Estimates, from a fitted model

# ML-estimated formation enthalpy per atom [eV per atom]; ML-estimated Debye temperature [kelvin]; ML-estimated volume per atom [Å^3]; ML-estimated bulk modulus B [GPa]; ML-estimated thermal conductivity k [W/(m K)]
Sr7Rh3O2 -1.08 203 26.2 48 2.59
B0.99C0.01N -1.31 1597 6.97 290 248
Co(SbS2)2 -0.36 218 21.7 32 1.38
Na4Eu 0.01 138 42.8 7.8 28.8
CrSiNi2 -0.37 370 11.47 190 14.3
Cu2O4Si -1.79 479 10.56 100 5.4
ordered Rb0.5Li0.5Cl -2.19 223 26.7 20 1.31
Rb2Tm6Mg3S13 -2.12 270 24.0 55 1.77
Fe1.15Ti0.85O3 -2.44 520 10.56 160 3.41
BiAu -0.04 123 24.4 67 29.0
CaLa3FeO9 -3.01 394 13.46 120 2.11
Nb5Se8 -0.99 228 20.0 80 2.12
SbBr5 -0.47 107 36.6 7.8 0.79
K3Sc3As4 -1.00 239 27.9 35 2.85
PrOF -4.16 385 15.18 120 4.90
Zn3Pd5 -0.51 310 14.22 160 78
Sr2CrO5 -2.67 346 15.36 58 2.21
MgAl2Ni -0.38 464 15.56 90 55
Sc7F10 -3.31 483 13.69 76 3.78
PRh7 -0.24 368 13.60 260 22.4
F6Br4O2 -0.72 157 18.17 12 1.15
BiO0.3Se0.7I -0.53 128 30.1 27 0.59
InSCl -1.04 197 24.8 24 1.97
Cu0.03Li1.96Te -1.17 281 22.8 27 3.58